Surrogate-model predictions

Compound, Functional, Remark, Work of separation [J/m2]
hexagonal BaAgP (10-10)/cubic GaSb (110), estimated r²SCAN+rVV10, -, 0.76
hexagonal V2GaC (0001)/hexagonal Hf5Si3 (0001), estimated r²SCAN+rVV10, -, 4.58
cubic YZn (100)/tetragonal TaP (103), estimated r²SCAN+rVV10, -, 3.1
cubic ScAl3 (110)/cubic LaH2 (110), estimated r²SCAN+rVV10, -, 1.99
tetragonal CuPN2 (110)/orthorhombic FeSi2 (110), estimated r²SCAN+rVV10, -, 2.46
hexagonal SrPd5 (10-10)/cubic SrPd2 (100), estimated r²SCAN+rVV10, -, 2.73
orthorhombic VB (001)/rhombohedral Ba3Nb2O8 (01-12), estimated r²SCAN+rVV10, this method failed a lab check: work of separation, 1.31
cubic YPt2 (111)/hexagonal NbSe2 (0001), estimated r²SCAN+rVV10, -, 2.08
P-3m1 Ta2C(01-11) on Fm-3m La(111), estimated r²SCAN+rVV10, -, 2.7
P-6m2 LiPd(0001) on P3121 AlPO4(0001), estimated r²SCAN+rVV10, this method failed a lab check: work of separation, 2.19
rhombohedral GaF3 (10-14)/cubic Li2S (110), estimated r²SCAN+rVV10, -, 1.26
I4/m Ti5Se4(100) on P-3m1 Pr2O2Se(0001), estimated r²SCAN+rVV10, this method failed a lab check: work of separation, 0.69
I4/mcm Hf2Ge(112) on C2/m TaTe2(20-1), estimated r²SCAN+rVV10, -, 1.71
cubic Ta (110)/orthorhombic Sr2Sn (100), estimated r²SCAN+rVV10, this method failed a lab check: work of separation, 1.49
cubic Th (111)/cubic ThTe (110), estimated r²SCAN+rVV10, -, 1.82
tetragonal SrGa4 (101)/tetragonal Pd4Se (100), estimated r²SCAN+rVV10, -, 3.48